At the ML-r2SCAN level, orthorhombic perovskite DyCoO3 shows a ZPE of 70.3 meV per atom.
According to ML-r2SCAN, YbEuAg4 (space group P4/nbm) has a ZPE of 15.9 meV per atom.
At the ML-r2SCAN+U level, KV4Ag2MoRhO15 (space group P-3) shows a ZPE of 67.5 meV per atom.
According to ML-r2SCAN+rVV10, Ba4MnAs4 (space group I-42m) has a ZPE of 19.7 meV per atom.
At the ML-r2SCAN+rVV10 level, In2Se5 (space group I4/m) shows a ZPE of 23.8 meV per atom.
According to ML-r2SCAN, PtBiTaO6 (space group P42nm) has a ZPE of 63.8 meV per atom.
According to ML-r2SCAN, Na3PaF8 (space group I4/mmm) has a ZPE of 45.6 meV per atom.
At the ML-r2SCAN level, Rb2Ag(BO3)2 (space group C2/m) shows a ZPE of 83 meV per atom.
According to ML-r2SCAN+U, Na2Mg3(PO4)2(OH)2 (space group C2/m) has a ZPE of 110 meV per atom.
According to ML-r2SCAN, Ag2BC3N3 (space group R3m) has a ZPE of 101 meV per atom.
According to ML-r2SCAN, SrPtSbS6 (space group P312) has a ZPE of 38.1 meV per atom.
According to ML-r2SCAN, Li2CdGeSe2Te2 (space group R3) has a ZPE of 30.8 meV per atom.
According to ML-r2SCAN, La2P2OsRuO12 (space group Pm) has a ZPE of 79 meV per atom.
At the ML-r2SCAN level, SnTiO3 (space group Pbam) shows a ZPE of 59.8 meV per atom.
At the ML-r2SCAN level, KPbH3 (space group P-1) shows a ZPE of 113 meV per atom.
According to ML-r2SCAN, Li6Y2NiP2O4 (space group C2/m) has a ZPE of 61.6 meV per atom.
According to ML-r2SCAN, RaBi2O6 (space group P-31m) has a ZPE of 56.2 meV per atom.
At the ML-r2SCAN+rVV10 level, K2SbAtO2 (space group I4/mmm) shows a ZPE of 35.9 meV per atom.
At the ML-r2SCAN level, SrNbVO6 (space group P-1) shows a ZPE of 69.5 meV per atom.
At the ML-r2SCAN+rVV10 level, NaAgCaCl4 (space group Imma) shows a ZPE of 27.3 meV per atom.
According to ML-r2SCAN, Sr2Pr2TiF14 (space group C2) has a ZPE of 48.4 meV per atom.
According to ML-r2SCAN, HgTi2O5 (space group C2/c) has a ZPE of 64.2 meV per atom.
According to ML-r2SCAN, BaMg2Zr2O7 (space group Imm2) has a ZPE of 63.1 meV per atom.
At the ML-r2SCAN level, Zr3Si3H4C2O14 (space group P-1) shows a ZPE of 124 meV per atom.
According to ML-r2SCAN+rVV10, Tl3NbSe4 (space group I-43m) has a ZPE of 18.7 meV per atom.
According to ML-r2SCAN, Rb4BiF (space group Cmcm) has a ZPE of 14.9 meV per atom.
At the ML-r2SCAN level, SrO2 (space group I4/mmm) shows a ZPE of 52.3 meV per atom.
According to ML-r2SCAN, Sr2CaUO6 (space group P21/c) has a ZPE of 52.8 meV per atom.
According to ML-r2SCAN, RuSeS (space group P213) has a ZPE of 47.4 meV per atom.
At the ML-r2SCAN level, K2LiV2BrO6 (space group Cmc21) shows a ZPE of 62.4 meV per atom.
At the ML-r2SCAN level, Sb3MgO (space group Pm-3m) shows a ZPE of 28.0 meV per atom.
According to ML-r2SCAN, RhGa2 (space group Cmce) has a ZPE of 29.2 meV per atom.